Estimated by a model fitted to DFT

formula  functional  remark  W_sep [J/m^2]
film of ZrS (001) on TiGe₂ (001)  ML-r²SCAN+rVV10  -  1.3
film of IrGe (001) on Ni₃S₂ (101̄1)  ML-r²SCAN+rVV10  -  1.6
film of YB₁₂ (100) on Ta₄AlC₃ (0001)  ML-r²SCAN+rVV10  -  4.9
R-3c Zr3O(0001) on P63mc BeO(0001)A  ML-r²SCAN+rVV10  this method failed a lab check: work of separation  3.1
film of Rb₂TeCl₆ (100) on Sr₄As₂O (001)  ML-r²SCAN+rVV10  -  0.3
film of fcc Co (100) on DyH₂ (111)  ML-r²SCAN+rVV10  -  2.4
film of NbRu (110) on SrMg (100)  ML-r²SCAN+rVV10  -  2.6
film of HoS (100) on NdCd (111)  ML-r²SCAN+rVV10  -  1.4
film of Mo₂GaC (0001) on BaAl₂O₄ (0001)  ML-r²SCAN+rVV10  this method failed a lab check: work of separation  2.7
film of Bi (011̄2) on YCu₅ (112̄1)  ML-r²SCAN+rVV10  -  2
interface between Hf (0001) and TiAl-terminated Ti₃AlN (111) (antiperovskite structure)  ML-r²SCAN+rVV10  this method has passed no lab check, and failed one on pairs that react  3.9
Fd-3m Gd2Ti2O7(100) on I4/mcm Ba3SiO5(001)  ML-r²SCAN+rVV10  -  1.6